Machine-learning estimates, not calculations

* film of Fe3Si(110) (Fm-3m) on ZnSnF6(01-12) (R-3): estimated r2SCAN+rVV10 (remark: this method failed a lab check: work of separation) work of interfacial separation 0.61 J m⁻²
* film of TaO2(110) (P42/mnm) on TaB2(10-11) (P6/mmm): estimated r2SCAN+rVV10 work of interfacial separation 1.54 J m⁻²
* P21/m ZrTe3(001) on Fm-3m Cu(110): estimated r2SCAN+rVV10 work of interfacial separation 1.28 J m⁻²
* film of CaSnO3(0001) (R-3) on K2Se(111) (Fm-3m): estimated r2SCAN+rVV10 work of interfacial separation 1.17 J m⁻²
* film of NbN(100) (Fm-3m) on CaAg(001) (Cmcm): estimated r2SCAN+rVV10 work of interfacial separation 1.32 J m⁻²
* film of YSi2(10-11) (P6/mmm) on Mo(110) (Im-3m): estimated r2SCAN+rVV10 work of interfacial separation 3.7 J m⁻²
* film of Ta3B2(100) (P4/mbm) on ZrAl3(001) (I4/mmm): estimated r2SCAN+rVV10 work of interfacial separation 3.86 J m⁻²
* Mg(0001)/WO3(001): estimated r2SCAN+rVV10 (remark: this method failed a lab check: a work of adhesion's change between two substrates) work of separation (WoS) 1.91 J m⁻²
* Pcca BiGaO3(001) on Cmc21 Bi2SiO5(100): estimated r2SCAN+rVV10 work of interfacial separation 1.71 J m⁻²
* film of V3B4(110) (Immm) on NbAs(101) (I41md): estimated r2SCAN+rVV10 work of interfacial separation 3.26 J m⁻²
* film of CdF2(111) (Fm-3m) on CdTe(110) (F-43m): estimated r2SCAN+rVV10 work of interfacial separation 0.33 J m⁻²
* film of Nb4O5(201) (P42/nmc) on TaGe2(0001) (P6222): estimated r2SCAN+rVV10 work of interfacial separation 1.9 J m⁻²
* film of Ti2O(10-10) (P-3m1) on Ag3Sn(001) (Pmmn): estimated r2SCAN+rVV10 work of interfacial separation 3.45 J m⁻²
* Ce(111)/β-gallia-structured Ga2O3(100): estimated r2SCAN+rVV10 (remark: this method failed a lab check: a work of adhesion's change between two substrates) work of separation (WoS) 1.53 J m⁻²
* film of C(100) (Fd-3m) on Bi2O2Te(103) (I4/mmm): estimated r2SCAN+rVV10 work of interfacial separation 2.09 J m⁻²
* film of Ti3AlC2(0001) (P63/mmc) on 4H SiC(0001)A: estimated r2SCAN+rVV10 (remark: this method failed a lab check: work of separation) work of interfacial separation 5.46 J m⁻²
* film of TiNb3O6(10-11) (R-3) on Gd3NbO7(100) (Cmcm): estimated r2SCAN+rVV10 work of interfacial separation 2.41 J m⁻²
* film of W5Si3(100) (I4/mcm) on NbAs(001) (I41md): estimated r2SCAN+rVV10 work of interfacial separation 4.37 J m⁻²
* film of HoTl(111) (Pm-3m) on LaRh2(111) (Fd-3m): estimated r2SCAN+rVV10 work of interfacial separation 3.1 J m⁻²
* film of PdCoO2(0001) (R-3m) on Ti3InN(100) (Pm-3m): estimated r2SCAN+rVV10 work of interfacial separation 5.23 J m⁻²
* film of NaAlF4(010) (Cmcm) on KHoS2(0001) (R-3m): estimated r2SCAN+rVV10 work of interfacial separation 0.47 J m⁻²
* film of BaSnF6(11-20) (R-3) on LuNbO4(22-1) (C2/c): estimated r2SCAN+rVV10 work of interfacial separation 1.12 J m⁻²
* film of W(100) (Pm-3n) on YN(100) (Fm-3m): estimated r2SCAN+rVV10 (remark: this method failed a lab check: work of separation) work of interfacial separation 3.47 J m⁻²
* Pm-3m TmAu(110) on P4/mmm PdHg(101): estimated r2SCAN+rVV10 work of interfacial separation 2.46 J m⁻²
* film of ScAlN2(010) (Pmc21) [wurtzite (10-10)] on HfZrO4(001) (P21) [ferroelectric hafnia (100)]: estimated r2SCAN+rVV10 work of interfacial separation 2.13 J m⁻²
* Im-3m Cr(100) on I-4 InPS4(100): estimated r2SCAN+rVV10 (remark: this method failed a lab check: work of separation) work of interfacial separation 2.16 J m⁻²
* Li(110)/AlF3(10−10): estimated r2SCAN+rVV10 (remark: this method failed a lab check: a work of adhesion's change between two substrates) work of separation (WoS) 1.54 J m⁻²
* film of VP(10-10) (P63/mmc) on ZrS2(0001) (P-3m1): estimated r2SCAN+rVV10 (remark: this method failed a lab check: work of separation) work of interfacial separation 0.54 J m⁻²
* film of TiSi(210) (Pnma) on Ca2ZnN2(001) (I4/mmm): estimated r2SCAN+rVV10 (remark: this method failed a lab check: work of separation) work of interfacial separation 1.54 J m⁻²
* R-3m KSmS2(0001) on F-43m CdS(111)B: estimated r2SCAN+rVV10 work of interfacial separation 0.64 J m⁻²
* film of WSe2(0001) (P63/mmc) on Bi2Te3(0001) (R-3m): estimated r2SCAN+rVV10 work of interfacial separation 0.27 J m⁻²
* film of PtSi(100) (Pnma) on CoGe2(110) (Cmce): estimated r2SCAN+rVV10 work of interfacial separation 3.28 J m⁻²